Formula  Symmetry  Case  Functional  Result
MgHf4N5  I4/m  (001) facet  ML-DFT (r2SCAN)  r²SCAN adsorption energy of H2O -0.99 eV
PtTa  Pnma  (100) facet  ML-DFT (r2SCAN)  r²SCAN adsorption energy of F -1.81 eV
TaW4Ru  P4mm  (110) facet  an ML model of the study of adsorption in HSE06+D4 (starting from r²SCAN+rVV10's structures)  HSE06+D4 adsorption energy of oxygen -2.15 eV
La3V2N6  I4/mmm  (001) surface  ML-RPBE  E_ads(H) from RPBE -0.04 eV
BaLaZn4In4Pt6  Pmmm  (114) facet  ML-DFT (r2SCAN)  r²SCAN adsorption energy of F -1.89 eV
Sc2AlRu  P63/mmc  (0001) surface  ML-RPBE  E_ads(N) from RPBE -1.67 eV
BaNi2Zn3  Cmcm  (132) facet  an ML model of the study of adsorption in HSE06 (starting from r²SCAN+rVV10's structures)  HSE06 adsorption energy of O -0.78 eV
Ni15Ru15In2Al28  P4/mmm  (001) facet  ML-BEEF-vdW, on RPBE's structures  BEEF-vdW-computed energy of adsorption for CO -0.60 eV
Ba3GaN3  P63/m  (0001) facet  an ML model of the study of adsorption in HSE06 (starting from r²SCAN+rVV10's structures)  HSE06 adsorption energy of S -1.23 eV
ZrSn(BO3)2  R-3  (0001) facet  ML-RPBE  E_ads(H) from RPBE 1.45 eV
Ni3ZnAl2  Pbcm  (110) facet  ML-RPBE  ΔE_OH* (RPBE) -0.38 eV
Sc2ZrInN4  Pmmn  (001) facet  ML-RPBE  ΔE_CO* (RPBE) -0.58 eV
YSc5  Cm  (100) facet  ML-RPBE  E_ads(C) from RPBE 0.37 eV
Ca3YSc2Zn6Bi4C4  Pm  (102) surface  ML-BEEF-vdW, on RPBE's structures  ΔE_ads of S* (DFT, BEEF-vdW) -1.83 eV
La2MgAl  P4/mmm  (001) facet  ML-RPBE  E_ads(N) from RPBE -2.05 eV
W31Sn  Fm-3m  (110) facet  ML-RPBE  ΔE_CO* (RPBE) -1.87 eV
CaIrAl4  Pmma  (001) surface  an ML model of the study of adsorption in HSE06+D4 (starting from r²SCAN's structures)  CO adsorption energy (HSE06+D4) -1.54 eV
Y3NiGe3  C2/m  (010) facet  ML-RPBE  E_ads(C) from RPBE 2.19 eV
LaY9Sc2  I-42m  (100) facet  ML-DFT (r2SCAN)  r²SCAN adsorption energy of Cl -3.45 eV
Ta3Mo2Fe  P4/mmm  (113) facet  an ML model of the study of adsorption in HSE06 (starting from r²SCAN+rVV10's structures)  HSE06 adsorption energy of S -3.36 eV
Fe9Cu7  P42/mnm  (110) facet  ML-DFT (r2SCAN)  r²SCAN adsorption energy of CO -1.70 eV
La2Bi4As2Pd3  Pm  (11-1) facet  ML-DFT (r2SCAN)  r²SCAN adsorption energy of CH3 0.72 eV
Li7Cu2Ir2Au  P1  (100) surface  ML-RPBE  ΔE_CO* (RPBE) -1.67 eV
MgPdGa4  Cmcm  (100) surface  ML-RPBE  ΔE_OH* (RPBE) -0.73 eV